Machine-learning estimates, not calculations

Within ML-estimated HSE06, Ge at a site normally held by Si adjacent to a single Al atom replacing C in 4H-SiC (remark: shallow levels aren't counted) is found to have a transition level above valence band (+2/+1) of 0.36 eV.